Estimates, from a fitted model

Columns: ML-estimated nanoindentation hardness [GPa]; ML-estimated volume per atom [Å³ per atom]; ML-estimated polycrystalline bulk modulus [GPa]; ML-estimated melting point [kelvin]
Ta$_{0.34}$V$_{0.66}$C | 32 9.9 303 3180
NbErSr$_{2}$O$_{6}$ | 7.7 13.9 144 2673
MoWFeHf | 7.9 15.7 213 2191
ErPSe (Pnma, #62) | 4.5 21 88 1829
Si$_{3}$Pt$_{5}$ | 7.9 15.0 219 1563
NbSn3 | 2.8 23 86 1235
AlTl4Se3 | 0.8 29 22.4 854
Co$_{8}$Ce$_{3}$Si$_{7}$ | 9 14.8 140 1758
InSb$_{4}$Te$_{7}$ | 0.65 32 38.0 798
Ca$_{0.931}$Mg$_{1.761}$Hg$_{0.3}$Al$_{0.008}$ | 2.4 27 33.9 920
SiO6 (Pm-3m) | 3.4 14.1 20.0 422
NiMn$_{4}$Ge | 6.0 12.9 114 1348
Nb$_{3}$Li$_{3}$Te$_{11}$ (P2$_{1}$/c, #14) | 1.7 26 34.1 1140
NbKS$_{2}$O$_{7}$ | 3.0 14.9 24.7 926
AgCs | 0.50 45 8.7 576
Y$_{0.97}$Al$_{0.03}$N$_{0.94}$ | 15 14.5 172 2896
IrFe$_{2}$Ti (Fm$\bar{3}$m, #225) | 5.8 13.1 213 1848
AgNdSrS$_{3}$ (Pnma, #62) | 2.3 24 57 1527
Pd$_{3}$Al$_{7}$ (Im$\bar{3}$m, #229) | 7.9 15.9 126 1320
Co$_{7}$Tb$_{2}$B$_{3}$ | 11 11.8 183 1649
Ru$_{2}$Mn$_{2}$Gd | 5.1 16.7 126 1610
SmZn$_{0.9}$Cd$_{0.1}$Pb | 2.2 25 63 1364
CuAu2F8 | 2.2 13.9 24.3 605
Al$_{2}$Nb | 7.4 16.1 141 1995
Cr$_{3}$C$_{1.88}$Si$_{0.12}$ | 20 9.0 295 1981
NiZrAs (P4/nmm, #129) | 6.4 15.3 149 1884
CrGe2Mo | 5.0 14.4 150 1500
ZrVTiNbSc | 3.1 19.3 94 1507
ordered TiSi$_{0.5}$Ge$_{0.5}$ | 11 15.5 136 1885
CdScAsSe$_{5}$ | 1.7 25 36.3 1040
La2.1Ho0.9NbO7 (C2221) | 6.9 14.4 120 2273
AlCCs$_{2}$ | 1.3 37 14.6 823